Learned estimates of DFT results for possibly hypothetical materials (not simulated directly):

At the ML-r²SCAN with HSE06 band edges level, Pd on N's site in Ba2ZnN2 (space group I4/mmm) (in the growth that favours it most) (remark: further charges may be stable) shows a midgap formation energy of 1.67 eV.